Estimated by a model fitted to DFT

1. tetragonal PdS(001) on orthorhombic perovskite BaTiO$_{3}$(100): ML-predicted r2SCAN+rVV10 work of interfacial separation 1.04 J/m²
2. cubic Mo$_{3}$Ga(110) on cubic Ca$_{3}$SnO(110): ML-predicted r2SCAN+rVV10 (remark: this method failed a lab check: work of separation) work of interfacial separation 2.3 J/m²